{"compound": "amorphous B59Si23La18 oxide", "method": "ML-r²SCAN with HSE06's shift", "remark": "a learned potential made the glass; this method failed a lab check", "predicted optical band gap (Tauc) [eV]": 6.71}
{"compound": "melt-quenched amorphous Te-Bi-Se (17 at.% Bi and 13 at.% Se, balance Te)", "method": "ML-r²SCAN with HSE06's shift", "remark": "a learned potential made the glass; this method failed a lab check", "predicted optical band gap (Tauc) [eV]": 0.66}
{"compound": "melt-quenched amorphous S-Ti-As (34 at.% Ti and 17 at.% As, balance S)", "method": "ML-r²SCAN with HSE06's shift", "remark": "a learned potential made the glass; this method failed a lab check", "predicted optical band gap (Tauc) [eV]": 1.95}
{"compound": "melt-quenched amorphous aluminum lanthanum zirconium oxide (Al0.45La0.44Zr0.11O1.555)", "method": "ML-r²SCAN with HSE06's shift", "remark": "a learned potential made the glass; this method failed a lab check", "predicted optical band gap (Tauc) [eV]": 5.57}